Neural-network predictions for materials that may not exist:

ML-DFT (r2SCAN) gives MgPd3Y4 (Pmm2) a minimum principal-axis bare plasma energy ħω_p,min of 2.28 eV.